Lu2Ti4O11 (C2/c), O vacancy, in the growth that favours it most | ML-r2SCAN with HSE06 band edges (remark: further charges may be stable) | ΔH_f (E_F = E_VBM + E_g/2) -0.9 eV
Mg2ZnO3 (magnesium zinc oxide) (#36), F at the O position (F(O)), Δμ at the growth limit of lowest defect ΔH_f | ML-r2SCAN with HSE06 band edges (remark: further charges may be stable) | ΔH_f (E_F = E_VBM + E_g/2) -0.1 eV
Sc2AlN3 (scandium aluminum nitride) (#15), H interstitial defect (H(i)), Δμ at the growth limit of lowest defect ΔH_f | ML-r2SCAN with HSE06 band edges (remark: further charges may be stable) | ΔH_f (E_F = E_VBM + E_g/2) 1.0 eV
PtSbS (Pbca), interstitial H, in the growth that favours it most | ML-r2SCAN with HSE06 band edges (remark: further charges may be stable) | ΔH_f (E_F = E_VBM + E_g/2) 1.2 eV
CaPd3Ti4O12 (calcium palladium titanium oxide) (#204), Ca interstitial (Ca(i)), Δμ at the growth limit of lowest defect ΔH_f | ML-r2SCAN with HSE06 band edges (remark: further charges may be stable) | ΔH_f (E_F = E_VBM + E_g/2) 5.3 eV
Al3FeGe6O18 (#139), Ir at the Fe position (Ir(Fe)), Δμ at the growth limit of lowest defect ΔH_f | ML-r2SCAN with HSE06 band edges (remark: further charges may be stable) | ΔH_f (E_F = E_VBM + E_g/2) 1.1 eV
Ca2GaGeN (#11), antisite N on the Ge sublattice (N(Ge)), Δμ at the growth limit of lowest defect ΔH_f | ML-r2SCAN with HSE06 band edges (remark: further charges may be stable) | ΔH_f (E_F = E_VBM + E_g/2) 2.6 eV
elemental silicon (#227), substitutional Ga dopant (Ga(Si)) | an ML model of the study of a defect (r2SCAN, against HSE06's band edges) (remark: further charges may be stable) | defect formation energy at mid-gap under the most favorable growth conditions 0.5 eV
CaSnN2 (calcium tin nitride) (#166), Al at the Sn position (Al(Sn)) | an ML model of the study of a defect (r2SCAN+rVV10, against HSE06's band edges, with one trapped carrier's self-interaction removed) (remark: further charges may be stable) | defect formation energy at mid-gap under the most favorable growth conditions 1.4 eV
SnSiS4 (#82), antisite S on the Si sublattice (S(Si)), Δμ at the growth limit of lowest defect ΔH_f | ML-r2SCAN with HSE06 band edges (remark: further charges may be stable) | ΔH_f (E_F = E_VBM + E_g/2) 2.2 eV
K3TlP2 (Ibam), Ba on K's site | an ML model of the study of a defect (r2SCAN, against HSE06's band edges) (remark: further charges may be stable) | defect formation energy at mid-gap under the most favorable growth conditions 0.2 eV
Rb2NaAgSe2 (rubidium sodium silver selenide) (#72), H interstitial defect (H(i)) | an ML model of the study of a defect (r2SCAN+rVV10, against HSE06's band edges) (remark: further charges may be stable) | defect formation energy at mid-gap under the most favorable growth conditions 1.7 eV
Y3ScO6 (Ia-3), F on O's site, in the growth that favours it most | ML-r2SCAN with HSE06 band edges (remark: further charges may be stable) | ΔH_f (E_F = E_VBM + E_g/2) -1.6 eV
GeSi8C9 (#185), H interstitial defect (H(i)) | an ML model of the study of a defect (r2SCAN+rVV10, against HSE06's band edges) (remark: further charges may be stable) | defect formation energy at mid-gap under the most favorable growth conditions 2.9 eV
MgSnAs2 (I-42d), Sm on Mg's site, in the growth that favours it most | ML-r2SCAN+rVV10 with HSE06 band edges (remark: further charges may be stable) | ΔH_f (E_F = E_VBM + E_g/2) 1.7 eV
CuGa2O4 (I41/amd), interstitial O, in the growth that favours it most | ML-r2SCAN with HSE06 band edges (remark: further charges may be stable) | ΔH_f (E_F = E_VBM + E_g/2) 3.1 eV
Sr7Zr(BO3)6 (#148), La at the Sr position (La(Sr)), Δμ at the growth limit of lowest defect ΔH_f | ML-r2SCAN with HSE06 band edges (remark: further charges may be stable) | ΔH_f (E_F = E_VBM + E_g/2) -0.7 eV
Ba5CaO6 (barium calcium oxide) (#12), antisite Ca on the Ba sublattice (Ca(Ba)), Δμ at the growth limit of lowest defect ΔH_f | ML-r2SCAN with HSE06 band edges (remark: further charges may be stable) | ΔH_f (E_F = E_VBM + E_g/2) 0.1 eV
silicon(IV) sulfide (#14), C at the S position (C(S)), Δμ at the growth limit of lowest defect ΔH_f | ML-r2SCAN with HSE06 band edges (remark: further charges may be stable) | ΔH_f (E_F = E_VBM + E_g/2) 3.0 eV
NaBiSe2 (sodium bismuth selenide) (#9), Gd at the Na position (Gd(Na)), Δμ at the growth limit of lowest defect ΔH_f | ML-r2SCAN with HSE06 band edges (remark: further charges may be stable) | ΔH_f (E_F = E_VBM + E_g/2) -0.5 eV
CdInSbTe (R3m), Li on Cd's site, in the growth that favours it most | ML-r2SCAN+rVV10 with HSE06 band edges (remark: further charges may be stable) | ΔH_f (E_F = E_VBM + E_g/2) 0.5 eV
Ca2Hf3O8 (calcium hafnium oxide) (#12), H interstitial defect (H(i)) | an ML model of the study of a defect (r2SCAN, against HSE06's band edges) (remark: further charges may be stable) | defect formation energy at mid-gap under the most favorable growth conditions 0.6 eV
ScGa3N4 (scandium gallium nitride) (#8), H interstitial defect (H(i)), Δμ at the growth limit of lowest defect ΔH_f | ML-r2SCAN with HSE06 band edges (remark: further charges may be stable) | ΔH_f (E_F = E_VBM + E_g/2) 0.9 eV
Cu2MnHfS4 (copper manganese hafnium sulfide) (#121), antisite Hf on the Mn sublattice (Hf(Mn)), Δμ at the growth limit of lowest defect ΔH_f | ML-r2SCAN+rVV10 with HSE06 band edges (remark: further charges may be stable) | ΔH_f (E_F = E_VBM + E_g/2) 2.3 eV